# A fitted model's guesses for materials that may not exist (not calculations)

| compound | theory | remark | result |
|---|---|---|---|
| β-Ga2O3/β-AlIn0.25Ga0.75O3 on β-Al0.75In0.5Ga0.75O3(−201) | an ML model of a dielectric-dependent hybrid + SOC | this method failed a lab check | barrier height for holes going from β-Ga2O3 to β-AlIn0.25Ga0.75O3 0.1 eV |
| YAl0.5Sc0.5O3/Na0.5Ag0.5SbO3 on a (001) SrTiO3 substrate | an ML model of a dielectric-dependent hybrid + SOC | this method failed a lab check | barrier height for holes going from YAl0.5Sc0.5O3 to Na0.5Ag0.5SbO3 -0.8 eV |
| NaSbO3/Ca0.5Pb0.5ZrO3 on SrTiO3(001) | an ML model of a dielectric-dependent hybrid + SOC | this method failed a lab check | barrier height for holes going from NaSbO3 to Ca0.5Pb0.5ZrO3 -1.9 eV |
| Sr0.5Pb0.5Zr0.25Ti0.75O3/KTaO3 on Ba0.5Pb0.5TiO3(001) | an ML model of a dielectric-dependent hybrid + SOC | this method failed a lab check | barrier height for holes going from Sr0.5Pb0.5Zr0.25Ti0.75O3 to KTaO3 1.1 eV |
| β-Al0.75Ga1.25O3/β-Al1.5Ga0.5O3 on a (010) β-In0.25Ga1.75O3 substrate | an ML model of a dielectric-dependent hybrid + SOC | this method failed a lab check | barrier height for holes going from β-Al0.75Ga1.25O3 to β-Al1.5Ga0.5O3 0.2 eV |
| KNbO3/PbTi0.5Ge0.5O3 on a (001) CaHfO3 substrate | an ML model of a dielectric-dependent hybrid + SOC | this method failed a lab check | barrier height for holes going from KNbO3 to PbTi0.5Ge0.5O3 -0.8 eV |
| Ca0.5Pb0.5Zr0.75Sn0.25O3/KTaO3 on a (001) Ba0.5Pb0.5Zr0.5Sn0.5O3 substrate | an ML model of a dielectric-dependent hybrid + SOC | this method failed a lab check | barrier height for holes going from Ca0.5Pb0.5Zr0.75Sn0.25O3 to KTaO3 0.6 eV |
| La0.5Y0.5Al0.5Sc0.5O3/KNbO3 on a (001) AgTa0.25Nb0.75O3 substrate | an ML model of a dielectric-dependent hybrid + SOC | this method failed a lab check | barrier height for holes going from La0.5Y0.5Al0.5Sc0.5O3 to KNbO3 -0.1 eV |
| β-Al0.75In0.5Ga0.75O3/β-Al0.75Ga1.25O3 on β-Al0.25In0.25Ga1.5O3(010) | an ML model of a dielectric-dependent hybrid + SOC | this method failed a lab check | barrier height for holes going from β-Al0.75In0.5Ga0.75O3 to β-Al0.75Ga1.25O3 0.0 eV |
| BaTi0.5Ge0.5O3/Ba0.5Sr0.5TiO3 on PrScO3(001) | an ML model of a dielectric-dependent hybrid + SOC | this method failed a lab check | barrier height for holes going from BaTi0.5Ge0.5O3 to Ba0.5Sr0.5TiO3 -0.1 eV |
| BaSn0.5Ti0.5O3/BaSnO3 on a (001) BaSn0.5Ge0.5O3 substrate | an ML model of a dielectric-dependent hybrid + SOC | this method failed a lab check | barrier height for holes going from BaSn0.5Ti0.5O3 to BaSnO3 0.4 eV |
| Y0.5Bi0.5InO3/La0.5Y0.5Al0.75Ga0.25O3 on a (001) GdScO3 substrate | an ML model of a dielectric-dependent hybrid + SOC | this method failed a lab check | barrier height for holes going from Y0.5Bi0.5InO3 to La0.5Y0.5Al0.75Ga0.25O3 1.0 eV |
| Na0.5Ag0.5NbO3/BiGaO3 on a (001) K0.5Ag0.5TaO3 substrate | an ML model of a dielectric-dependent hybrid + SOC | this method failed a lab check | barrier height for holes going from Na0.5Ag0.5NbO3 to BiGaO3 -0.3 eV |
| β-In0.5Ga1.5O3/β-Al0.25In0.5Ga1.25O3 on a (−201) β-Al0.75Ga1.25O3 substrate | an ML model of a dielectric-dependent hybrid + SOC | this method failed a lab check | barrier height for holes going from β-In0.5Ga1.5O3 to β-Al0.25In0.5Ga1.25O3 0.0 eV |
| PbZrO3/CaHfO3 on a (001) BaSn0.5Ge0.5O3 substrate | an ML model of a dielectric-dependent hybrid + SOC | this method failed a lab check | barrier height for holes going from PbZrO3 to CaHfO3 1.2 eV |
| β-Al1.5In0.5O3/β-AlGaO3 on a (010) β-Al0.25In0.25Ga1.5O3 substrate | an ML model of a dielectric-dependent hybrid + SOC | this method failed a lab check | barrier height for holes going from β-Al1.5In0.5O3 to β-AlGaO3 -0.3 eV |
| SrZr0.25Sn0.75O3/Ba0.5Pb0.5TiO3 on a (001) BiAlO3 substrate | an ML model of a dielectric-dependent hybrid + SOC | this method failed a lab check | barrier height for holes going from SrZr0.25Sn0.75O3 to Ba0.5Pb0.5TiO3 -1.8 eV |
| K0.5Ag0.5TaO3/La0.5Bi0.5Lu0.5Y0.5O3 on a (001) Ca0.5Pb0.5HfO3 substrate | an ML model of a dielectric-dependent hybrid + SOC | this method failed a lab check | barrier height for holes going from K0.5Ag0.5TaO3 to La0.5Bi0.5Lu0.5Y0.5O3 -0.8 eV |
| KNbO3/PbZr0.75Ti0.25O3 on LaAl0.5In0.5O3(001) | an ML model of a dielectric-dependent hybrid + SOC | this method failed a lab check | barrier height for holes going from KNbO3 to PbZr0.75Ti0.25O3 -0.9 eV |
| K0.5Na0.5SbO3/BaSn0.25Ti0.75O3 on K0.5Na0.5Nb0.5Sb0.5O3(001) | an ML model of a dielectric-dependent hybrid + SOC | this method failed a lab check | barrier height for holes going from K0.5Na0.5SbO3 to BaSn0.25Ti0.75O3 -0.5 eV |
| NaTaO3/K0.5Ag0.5Ta0.5Sb0.5O3 on LaGaO3(001) | an ML model of a dielectric-dependent hybrid + SOC | this method failed a lab check | barrier height for holes going from NaTaO3 to K0.5Ag0.5Ta0.5Sb0.5O3 -0.3 eV |
| SrSnO3/PbHf0.25Ti0.75O3 on a (001) KNbO3 substrate | an ML model of a dielectric-dependent hybrid + SOC | this method failed a lab check | barrier height for holes going from SrSnO3 to PbHf0.25Ti0.75O3 -1.7 eV |
| β-Al0.5In0.25Ga1.25O3/β-AlIn0.25Ga0.75O3 on β-Al0.25In0.25Ga1.5O3(010) | an ML model of a dielectric-dependent hybrid + SOC | this method failed a lab check | barrier height for holes going from β-Al0.5In0.25Ga1.25O3 to β-AlIn0.25Ga0.75O3 0.2 eV |
| Ba0.5Sr0.5ZrO3/K0.5Ag0.5Ta0.75Sb0.25O3 on a (001) PrScO3 substrate | an ML model of a dielectric-dependent hybrid + SOC | this method failed a lab check | barrier height for holes going from Ba0.5Sr0.5ZrO3 to K0.5Ag0.5Ta0.75Sb0.25O3 -0.4 eV |
| β-Al0.25Ga1.75O3/β-ScGaO3 on a (010) β-Ga2O3 substrate | an ML model of a dielectric-dependent hybrid + SOC | this method failed a lab check | barrier height for holes going from β-Al0.25Ga1.75O3 to β-ScGaO3 -0.1 eV |
| LaGa0.5Lu0.5O3/SrSnO3 on a (001) YScO3 substrate | an ML model of a dielectric-dependent hybrid + SOC | this method failed a lab check | barrier height for holes going from LaGa0.5Lu0.5O3 to SrSnO3 1.0 eV |
| β-Al1.25Ga0.75O3/β-Al1.25In0.25Ga0.5O3 on a (001) β-AlIn0.25Ga0.75O3 substrate | an ML model of a dielectric-dependent hybrid + SOC | this method failed a lab check | barrier height for holes going from β-Al1.25Ga0.75O3 to β-Al1.25In0.25Ga0.5O3 0.0 eV |
| Sr0.5Pb0.5HfO3/CaHfO3 on a (001) LaAl0.5Y0.5O3 substrate | an ML model of a dielectric-dependent hybrid + SOC | this method failed a lab check | barrier height for holes going from Sr0.5Pb0.5HfO3 to CaHfO3 1.1 eV |
| Sr0.5Ca0.5ZrO3/PbHf0.25Ti0.75O3 on Ba0.5Ca0.5HfO3(001) | an ML model of a dielectric-dependent hybrid + SOC | this method failed a lab check | barrier height for holes going from Sr0.5Ca0.5ZrO3 to PbHf0.25Ti0.75O3 -1.5 eV |
| SrTiO3/PbHfO3 on a (001) SrTiO3 substrate | an ML model of a dielectric-dependent hybrid + SOC | this method failed a lab check | barrier height for holes going from SrTiO3 to PbHfO3 -0.6 eV |
| La0.5Bi0.5Ga0.5In0.5O3/Ba0.5Sr0.5ZrO3 on a (001) SrTiO3 substrate | an ML model of a dielectric-dependent hybrid + SOC | this method failed a lab check | barrier height for holes going from La0.5Bi0.5Ga0.5In0.5O3 to Ba0.5Sr0.5ZrO3 1.2 eV |
| β-AlGaO3/β-Al1.5In0.25Ga0.25O3 on a (010) β-In0.25Ga1.75O3 substrate | an ML model of a dielectric-dependent hybrid + SOC | this method failed a lab check | barrier height for holes going from β-AlGaO3 to β-Al1.5In0.25Ga0.25O3 0.2 eV |